## interface between a-Nb0.9Tb0.1O2.4 and Ga2AsP
ML-r2SCAN with hybrid band edges results
remark: a learned potential made the glass; this method failed a lab check; 4f levels left out
CBO (Nb0.9Tb0.1O2.4 relative to Ga2AsP): 0.22 eV

## Hf10Ga2Ru3Rh (Pmm2)
ML-DFT-r2SCAN results
bulk modulus K: 146 GPa

## In3NTe3 (Cm), (100) surface
ML-DFT-r2SCAN results
surface formation energy: 0.31 J m⁻²

## Ca2SiSb (P-6m2)
ML-DFT-r2SCAN results
unscreened plasma frequency: 2.50 eV

## K2BaNi2TeO9 (P63/mmc)
ML-r2SCAN+U results
G: 34.5 GPa

## β-Al0.25In0.5Ga1.25O3/β-Ga2O3 heterojunction, strained to β-Al1.25Ga0.75O3 (010)
an ML model of a dielectric-dependent hybrid with spin–orbit coupling results
remark: this method failed a lab check
conduction-band offset (β-Ga2O3 minus β-Al0.25In0.5Ga1.25O3): 0.41 eV

## Sc5GeAs4 (I4/m)
ML-DFT-r2SCAN results
remark: without LO-TO splitting
top zone-centre optical mode: 262 cm^-1

## Ta5Sb4 (I4/m), (100) surface
ML-DFT-r2SCAN results
surface formation energy: 0.99 J m⁻²

## cubic niobium nitride (100)/tetragonal magnesium tungstate (001)
ML-r2SCAN+rVV10 with HSE06 band edges results
remark: this method failed a lab check
n-SBH: 0.49 eV

## Na2PbO2 (Pbcn), (100) surface, from the bulk band edges
ML-DFT-HSE06 results
E_vac − E_VBM: 4.85 eV

## Ba3NiNb2O9 (P4mm), La_Ba
ML-DD-RSH-CAM results
remark: further charges may be stable
(+1/0) thermodynamic transition level above the valence band edge: 4.35 eV

## Pnma TiSi(210) on P63/mmc MgMoN2(10-12)
ML-r2SCAN+rVV10 results
remark: this method failed a lab check
separation work: 2.49 J m⁻²

## Ra3LaO4 (R-3m), (01-18) surface
ML-r2SCAN+rVV10 results
surface formation energy: 0.49 J m⁻²

## Ta2WPd (R-3m)
ML-DFT-r2SCAN results
G: 73 GPa

## ordered Ba2Sr0.25Ca0.75WO6 (P-1), (110) surface
ML-DFT-r2SCAN results
surface formation energy: 1.02 J m⁻²

## Ag (P6_3/mmc), single aluminum impurity atom
ML-DFT-r2SCAN results
solution enthalpy referenced to the pure solute element: -0.16 eV

## ordered Ba0.5Sr0.5Au (P4/mmm)
ML-DFT-r2SCAN results
unscreened plasma frequency: 4.98 eV

## Ta6W5Rh (Immm), (017) surface
ML-DFT-r2SCAN results
E_vac − E_F: 4.71 eV

## Re (P63/mmc), dilute Nb solute
ML-DFT-r2SCAN results
solution enthalpy referenced to the pure solute element: -0.19 eV

## V2AlC on GaAs(110)
ML-DFT-r2SCAN results
interfacial energy: 0.75 J m⁻²

## Ba7At2Cl12 (P-6)
ML-DFT-HSE06 results
predicted band gap: 5.06 eV

## Y15TlBi7 (Cmce)
ML-DFT-HSE06 results
predicted band gap: 0.00 eV

## VNbO4 (P2/c), Nb_V
ML-DD-RSH-CAM results
remark: further charges may be stable
(0/-1) thermodynamic transition level above the valence band edge: 3.29 eV

## Ge11H9N3O2 (P21)
ML-DFT-HSE06 results
predicted band gap: 2.20 eV